formula & theory & remark & CBO (In$_{0.125}$Al$_{0.5625}$Ga$_{0.3125}$As$_{0.125}$Sb$_{0.875}$ − InAs$_{0.875}$Sb$_{0.125}$) [eV] \\
\hline
InSb$_{0.125}$As$_{0.875}$/In$_{0.125}$Al$_{0.5625}$Ga$_{0.3125}$As$_{0.125}$Sb$_{0.875}$ heterojunction grown on InAs(110) & ML-HSE06+SOC & this method failed a lab check & 1.3 \\